Estimates for ideal, clean interfaces

- Au(001)/Li-terminated LiAlO₂(101) stack: surrogate r2SCAN+rVV10 (remark: this method failed a lab check: a work of adhesion's change between two substrates) interface separation energy 0.63 J m⁻²
- ScPd₃(110) deposited on AgIn₅Se₈(001): surrogate r2SCAN+rVV10 (remark: this method failed a lab check: work of separation) work of separation per unit area 1.64 J m⁻²
- TiAl(101)/Si-terminated Mo₅Si₃(110) stack: surrogate r2SCAN+rVV10 (remark: this method has passed no lab check, and failed one on pairs that react) interface separation energy 3.41 J m⁻²
- Mo₂N(100) deposited on monoclinic HfO₂(101̄): surrogate r2SCAN+rVV10 (remark: this method failed a lab check: work of separation) work of separation per unit area 1.52 J m⁻²
- LaSe(100) deposited on Ta₄N₅(001): surrogate r2SCAN+rVV10 work of separation per unit area 1.38 J m⁻²
- CrSb(0001) deposited on MgTiO₃(011̄2): surrogate r2SCAN+rVV10 (remark: this method failed a lab check: work of separation) work of separation per unit area 1.75 J m⁻²
- Ta₂C(0001) deposited on Nb₆C₅(111̄): surrogate r2SCAN+rVV10 work of separation per unit area 4.3 J m⁻²
- LaOS(201) deposited on KHoS₂(101̄4): surrogate r2SCAN+rVV10 work of separation per unit area 0.76 J m⁻²
- ScB₁₂(100) deposited on SrWO₄(112): surrogate r2SCAN+rVV10 (remark: this method failed a lab check: work of separation) work of separation per unit area 1.06 J m⁻²
- SrTl(110) deposited on MgTe₂(110): surrogate r2SCAN+rVV10 (remark: this method failed a lab check: work of separation) work of separation per unit area 1.64 J m⁻²
- Co₂FeAl(111) deposited on BeS(111)A: surrogate r2SCAN+rVV10 (remark: this method failed a lab check: work of separation) work of separation per unit area 2.1 J m⁻²
- Nb₂O₅(100) deposited on SrMg₂N₂(0001): surrogate r2SCAN+rVV10 work of separation per unit area 1.05 J m⁻²